Estimates, from a fitted model

For each compound: ML-estimated direct band gap [electron volts]; ML-estimated band gap [eV]; ML-estimated thermal conductivity [W/m·K]; ML-estimated Debye characteristic temperature [K]
Ge0.1Pb0.9S: 1.19, 0.84, 0.87, 185
BaOsRh2S6: 0.93, 0.71, 2.28, 268
PrFe2O4 (R-3m): 1.17, 0.57, 3.53, 415
GeTePt: 0.73, 0.39, 5.8, 299
Cs4Si0.05Sn0.95Se4: 2.65, 2.39, 0.456, 116
CsAlIn4Pb2S10: 2.84, 2.23, 0.61, 201
Ga0.1Sn0.9Te: 0.18, 0.26, 1.19, 192
PrMgSnAs2P: 1.04, 0.77, 1.74, 278
Li2PtC2 (P-3m1): 1.20, 1.13, 9.2, 340
SrTbCuS3: 2.60, 2.43, 1.49, 288
Ca6SnSe8: 2.66, 2.26, 1.33, 264
NiMoS4: 1.10, 0.78, 5.0, 307
NaY2AgS4: 2.78, 2.58, 1.59, 280
BaRbAsS4: 3.04, 2.93, 0.99, 183
Hf2Sc3F17: 9.39, 8.85, 4.93, 411
ordered TlInTe1.5Se0.5 (C2/c): 1.05, 0.85, 0.394, 137